Machine-learning estimates, not calculations

We ran estimated HSE06 on Mg at a site normally held by Hf next to one F atom in an interstitial position in HfZrO4 in Pc (an ordered alloy) and found that its binding energy associated with Mg_Hf(-1) + F_i(0) → Mg_Hf–F_i(-1) is 1.39 eV.
When a single Ba atom replacing Hf and N at an interstitial site on neighbouring sites in monoclinic HfO2 is calculated with ML-estimated HSE06, the binding energy (Fermi level at the conduction band's bottom) is -0.73 eV.